formula  symmetry  system  method  remark  result
β-Al1.5Ga0.5O3/β-Ga2O3 on β-Ga2O3(010)  -  -  an ML model of a dielectric-dependent hybrid + spin-orbit coupling  this method failed a lab check  electron barrier from the first layer into the second -1.45 eV
In0.0625Ga0.9375N/Al0.0625Ga0.9375N on GaN(0001)  -  -  ML-HSE06 + spin-orbit coupling  this method failed a lab check  electron barrier from the first layer into the second 0.24 eV
MnCu2  I4/mmm  (110) surface  ML-r2SCAN meta-GGA  -  work function 4.55 eV
Na3Ti3Fe3Se6O29  Imm2  -  ML-r²SCAN+U and HSE06  -  electronic permittivity 3.49
Al0.625Ga0.375As0.8125P0.1875–InGaP (In fraction 0.5) heterointerface (substrate: GaAs(001))  -  -  ML-HSE06 + spin-orbit coupling  this method failed a lab check  hole barrier from the first layer into the second 0.07 eV
O4Sr2Ti  Pbca  -  ML-HSE06 hybrid DFT  without LO-TO splitting  top optical phonon 764 cm⁻¹
monolayer SnSe on TiC(100)  -  -  ML-r²SCAN+rVV10 with HSE06 band edges  this method failed a lab check  electron barrier 1.07 eV
CaGaIrY  Amm2  (100) face  ML-r2SCAN meta-GGA  -  work function 2.73 eV
a-Ga0.8Er0.2O1.02Si0.25/4H-SiC  -  -  ML-r²SCAN with hybrid band edges  a learned potential made the glass; this method failed a lab check; 4f levels left out  electron barrier -0.40 eV
MoPt2  Immm  (013) face  ML-RPBE  -  adsorption energy of OH by RPBE -0.42 eV
amorphous Bi22Si18Se60  -  -  ML-r²SCAN with HSE06's shift  a learned potential made the glass; this method failed a lab check  predicted Tauc gap 1.65 eV
amorphous Ga56Al44 oxynitride with 39% N  -  -  ML-r2SCAN meta-GGA  a learned potential made the glass  formation energy -1.94 eV/atom
tetragonal ZnSiAs2 (110)/rock-salt MgO (100) stack, lattice match 2  -  -  ML-r²SCAN+rVV10 with HSE06 band edges  -  valence offset (film less substrate) 1.44 eV
PbSnO3–LaAl0.75Sc0.25O3 heterointerface (substrate: SrTiO3(001))  -  -  an ML model of a dielectric-dependent hybrid + spin-orbit coupling  this method failed a lab check  hole barrier from the first layer into the second 0.63 eV
GaO6Sr2Ta  I4/m  point defect Ni(Ta), at the defect's most favorable μ limit  ML-r²SCAN with HSE06 band edges  further charges may be stable  formation energy with Fermi level in mid gap -0.29 eV
Si–Mg–O–N glass (25.6 at.% Si, 15.7 at.% Mg, 42.3 at.% O and 16.4 at.% N)  -  -  an ML model of a learned potential  -  density 2.71 g/cm³